* RbCu₂AuS₂ (C2/m), (111̄)-oriented surface, from the bulk band edges: ML-HSE VBM depth below vacuum 4.9 eV
* cubic Rb₂O (111) on a rhombohedral Ba₂BiSbO₆ (101̄1) substrate: ML-r2SCAN+rVV10 with HSE06 band edges E_v(Rb₂O) - E_v(Ba₂BiSbO₆) 0.1 eV
* TcSi₂₃O₄₄(BO₃) (P1): ML-HSE predicted band gap 2.9 eV
* a-Si₀.₄Al₀.₃₅La₀.₂₅O₁.₂₄N₀.₃₁: ML-r²SCAN (remark: a learned potential made the glass) ΔE_form -2.8 eV per atom
* Ti₂Co₃Cu₂O₇ (C2/m), 300 K: ML-r2SCAN+U k_L (no isotope scattering) 10 W m-1 K-1
* Ca₇Mg (I4/mmm): ML-r²SCAN formation enthalpy 0.0 eV per atom
* RhO2 on InGaP2(001): ML-r2SCAN with HSE06 band edges (remark: this method failed a lab check) Φ_Bn 1.1 eV
* fluorite CaF₂ (110) on a cubic C (110) substrate, coincidence cell 2: ML-r2SCAN+rVV10 with HSE06 band edges E_v(CaF₂) - E_v(C) -2.2 eV
* CsMgMnBi2 (P42/mmc): ML-HSE predicted band gap 0.0 eV
* Lu₂MgZrO₆ (P2₁/c): ML-PBE0 formation enthalpy -3.5 eV per atom
* Mg₂HfO₄ (C2/m), Br atom occupying an O lattice site, at the chemical potential limit most favorable to the defect: ML-r2SCAN with HSE06 band edges (remark: further charges may be stable) formation energy ΔE_f with the Fermi level at the center of the bandgap -0.2 eV
* Mg₄Se₃S (Pmn2₁): ML-DD-RSH-CAM with spin-orbit coupling predicted band gap 4.8 eV
* Pnnm PtO2(110) on F-43m ZnSe(110): ML-r2SCAN+rVV10 with HSE06 band edges E_v(PtO₂) - E_v(ZnSe) -0.4 eV
* hexagonal BeO (0001)B on a cubic RbHgF₃ (100) substrate: ML-r2SCAN+rVV10 with HSE06 band edges E_v(BeO) - E_v(RbHgF₃) -0.5 eV
* CdIn₂GeP₄ (Pmn2₁), (010)-oriented surface: ML-r²SCAN surface formation energy 0.6 J m⁻²
* TaRuSb (F4̄3m), Te atom occupying a Sb lattice site: ML-DD-RSH-CAM (remark: further charges may be stable) (+/0) donor level above the valence band 1.2 eV